Estimated by a model fitted to DFT

Crystal & Symmetry & Case & Theory & Migration barrier [eV] \\
\hline
rhombohedral yttrium oxide fluoride & - & interstitial selenium diffusion, +2 charge state & ML-predicted r2SCAN & 1.6 \\
TiO2 & P42/mnm & Zn migration by the vacancy mechanism, rutile, on Ti's site, paired with a vacancy of Ti, charge -6 & ML-r2SCAN & 1.58 \\
wurtzite aluminium nitride & - & interstitial argon diffusion, neutral & ML-predicted r2SCAN & 0.98 \\
rock-salt magnesium monoxide & - & interstitial manganese diffusion, neutral & surrogate r2SCAN & 0.27 \\
MoS2 & P63/mmc & Ru migration by the interstitial mechanism, bulk 2H, charge +1 & ML-estimated r2SCAN & 1.29 \\
zinc-blende gallium monophosphide & - & interstitial copper diffusion, +2 charge state & surrogate r2SCAN & 0.58 \\
monoclinic zirconium oxide & - & diffusion of the Te(O)-V(O) complex, -2 charge state & ML-predicted HSE06 & 3.33 \\
In2O3 & Ia-3 & As migration by the vacancy mechanism, bixbyite, on In's site, paired with a vacancy of In, charge -1 & ML-HSE06 & 2.87 \\
Cu2O & Pn-3m & P migration by the interstitial mechanism, cuprite, charge +5 & ML-r2SCAN & 1.56 \\
ordered zinc-blende Si0.5Ge0.5 & - & interstitial copper diffusion, -1 charge state & ML-predicted HSE06 & 0.68 \\
fluorite-type calcium difluoride & - & diffusion of the Ni(Ca)-V(Ca) complex, neutral & ML-estimated HSE06 & 2.26 \\
hexagonal boron nitride & - & interstitial yttrium diffusion, +1 charge state & estimated r2SCAN & 0.32 \\
garnet Y3Al5O12 & - & interstitial molybdenum diffusion, +1 charge state & ML-estimated r2SCAN & 1.03 \\
bixbyite scandium(III) oxide & - & interstitial zirconium diffusion, +2 charge state & surrogate r2SCAN & 2.2 \\
4H-carborundum & - & interstitial cobalt diffusion, +1 charge state & estimated HSE06 & 2.23 \\
rutile germanium oxide & - & interstitial palladium diffusion, +3 charge state & estimated r2SCAN & 0.83 \\
β-gallia & - & diffusion of the Ba(Ga)-V(Ga) complex, -4 charge state & ML-predicted r2SCAN & 2.48 \\
InP & F-43m & W migration by the interstitial mechanism, zinc-blende, charge 0 & ML-estimated HSE06 & 1.26 \\
zinc-blende ZnSe & - & interstitial titanium diffusion, +1 charge state & surrogate r2SCAN & 1.31 \\
bulk 2H-tungsten(IV) selenide & - & interstitial hafnium diffusion, +1 charge state & surrogate r2SCAN & 1.83 \\
Ag & Fm-3m & Li migration by the vacancy mechanism, fcc, on Ag's site, paired with a vacancy of Ag & surrogate r2SCAN & 0.4 \\
rock-salt titanium(IV) carbide & - & diffusion of the Pd(C)-V(C) complex & surrogate r2SCAN & 4.82 \\
θ-aluminium oxide & - & interstitial silicon diffusion, -2 charge state & ML-estimated HSE06 & 0.93 \\
β-trisilicon tetranitride & - & interstitial germanium diffusion, +1 charge state & surrogate r2SCAN & 0.15 \\